glassy Ta$_{0.25}$In$_{0.21}$Se$_{0.2}$S$_{0.34}$ was studied in ML-r2SCAN meta-GGA (remark: a learned potential made the glass), where its static dielectric constant equals 21.3.

Within ML-r2SCAN meta-GGA, glassy Ta$_{0.79}$Hf$_{0.14}$Nb$_{0.07}$O$_{2.43}$ (remark: a learned potential made the glass) is found to have a static dielectric constant of 18.9.

Within ML-r2SCAN meta-GGA, glassy Sr$_{0.7}$Si$_{0.3}$O$_{1.3}$ (remark: a learned potential made the glass) is found to have a static dielectric constant of 11.4.

glassy Zn$_{0.5}$Ga$_{0.4}$Hf$_{0.1}$O$_{1.3}$ was studied in ML-r2SCAN meta-GGA (remark: a learned potential made the glass), where its static dielectric constant equals 13.2.

glassy Pb$_{0.14}$Sb$_{0.22}$Te$_{0.14}$Se$_{0.5}$ was studied in ML-r2SCAN meta-GGA (remark: a learned potential made the glass), where its static dielectric constant equals 32.0.

amorphous Hf79Zr18Ni3 oxide was studied in ML-r2SCAN meta-GGA (remark: a learned potential made the glass), where its static dielectric constant equals 20.2.

glassy As$_{0.12}$P$_{0.09}$Te$_{0.79}$ was studied in ML-r2SCAN meta-GGA (remark: a learned potential made the glass), where its static dielectric constant equals 34.1.

glassy Ga$_{0.64}$Si$_{0.27}$Al$_{0.09}$O$_{1.635}$ was studied in ML-r2SCAN meta-GGA (remark: a learned potential made the glass), where its static dielectric constant equals 8.5.